Surrogate-model predictions

[surrogate HSE06] HfO2 (space group Pca21), interstitial H next to interstitial vanadium (V, which isn't a vacancy) (remark: shallow levels aren't counted): Ec − ε(3+/2+) = 3.06 eV